Estimates, from a fitted model

Columns: ML-estimated band gap [eV]; ML-estimated Youngs modulus [GPa]; ML-estimated bulk modulus [GPa]
EuBiNd2S6: 1.2, 80, 70
Li$_{2.91}$Na$_{0.09}$Sb: 1.6, 58, 27
Tl$_{2}$TeI$_{5.5}$Br$_{0.5}$: 1.5, 19, 16
ZnIn2Te0.3S0.7Se3: 1.9, 49, 38
Er$_{2}$DyS$_{4}$Cl: 2.5, 90, 71
HoFe0.07Cr0.93O3: 2.8, 250, 200
Ga$_{5}$RbS$_{6}$: 2.8, 46, 29
RbTeI2Br: 1.5, 16, 13
Bi$_{2}$Ga$_{4}$Se$_{5}$O$_{16}$: 3.7, 67, 52
Ca$_{3}$Te$_{4}$: 1.2, 45, 35
Li$_{2}$CdGe$_{2}$O$_{6}$: 4.5, 110, 80
GaCuSiTe$_{4}$: 1.2, 54, 37
Sr$_{3}$Se$_{2.94}$S$_{0.06}$ClO$_{8}$: 4.5, 63, 50
RbLa2CuSe4: 1.8, 56, 41
BaTb$_{2}$Si$_{3}$SnO$_{12}$: 5.2, 140, 120
Mg0.95Fe0.05TiO3: 2.8, 240, 170
LaZn$_{0.45}$Cd$_{2.55}$As$_{3}$: 0.42, 75, 58
NaZnVO4 (Pnma): 3.0, 90, 69
Pb$_{3}$Tb$_{7}$Se$_{6}$I$_{6}$Cl$_{9}$: 2.3, 37, 31
Sc2Se3 (Ia-3): 1.6, 80, 59
Cs2Ni0.04As2Pd0.96Se6: 1.2, 19, 16
La$_{2}$TaKB$_{2}$O$_{9}$: 4.5, 120, 100
InSr$_{2}$SbS$_{6}$: 2.0, 58, 49
BaCu$_{2}$SnS$_{1.2}$O$_{2.8}$: 1.9, 80, 72
CrSr$_{2}$O$_{5}$: 1.8, 71, 58
Zn$_{0.25}$Cd$_{0.75}$SiN$_{2}$: 3.3, 240, 190
Ga(BrO3)3: 4.8, 44, 26
HoZnRbSe$_{3}$: 2.5, 44, 29
SnCu$_{2}$MgSe$_{4}$: 1.2, 56, 56
LaSbS$_{4}$: 2.1, 50, 43
Ca$_{0.15}$Eu$_{0.85}$O$_{0.96}$: 1.2, 130, 100
SrCs$_{4}$As$_{3}$S$_{7}$: 2.6, 24, 18